Estimates, from a fitted model

For each compound: ML-estimated a lattice parameter [Å]; ML-estimated bulk modulus [GPa]; ML-estimated elastic modulus E [GPa]; ML-estimated melting temperature [K]
Ta0.4V0.6C (Fm-3m) is 4.11 305 489 3200
NPd (Pm-3m) is 3.94 188 155 1200
Sc2TiAs2Rh5 (P4/mbm) is 8.3 180 203 1900
MgV4ZnO8 (Fd-3m) is 8.3 176 181 2100
CaKFe4P4 (P4/mmm) is 3.69 70 125 1500
Ba3NdRhS6 (R-3c) is 11.5 58 76 1700
Ba2CeTa2As6 (I4/mmm) is 6.8 61 86 1800
Y(GeNi)2 (I4/mmm) is 4.02 120 133 1700
Na8SiSb4 (Fd-3m) is 10.7 23.1 26.8 960
TiPdF6 (R-3) is 5.16 16.0 45.5 850
Ta0.952Ga1.4Sn0.6 (P6/mmm) is 5.18 125 181 1500
Au2H12Na3Zn3 (Ia-3d) is 8.4 23.5 33.9 540
NaV3Si2O12 (P63) is 8.1 70 104 1100
LaO0.64F0.36BiTe2 (P4/nmm) is 4.28 48.1 58 1400
Ho4CoAg (F-43m) is 11.5 59 56 1100
EuGdGe3 (I4mm) is 5.79 65 88 1400